Estimates, from a fitted model

For each compound: ML-estimated thermal conductivity k [W m⁻¹ K⁻¹]; ML-estimated Debye temperature Θ_D [kelvins]; ML-estimated bulk modulus [gigapascals]; ML-estimated Young's modulus [GPa]; ML-estimated atomic volume [Å^3]
ytterbium magnesium silicide (YbMg2Si2): 5.2 370 64 100 20.7
tin bismuth sulfide (Sn3Bi2S6): 0.82 200 37 47.8 24.9
iron nitride (FeN3): 12.9 450 65 105 11.41
ZnGe0.3Si0.7As2: 7.6 340 74 108 21.8
zirconium zinc cadmium sulfide (Zr6Zn11CdS24): 1.45 300 59 70 21.2
sulfur diiodide: 1.28 110 11 15.9 36.9
LaEuSe2O: 1.65 220 73 78 22.9
scandium cobalt antimonide (ScCoSb): 4.63 340 110 154 18.05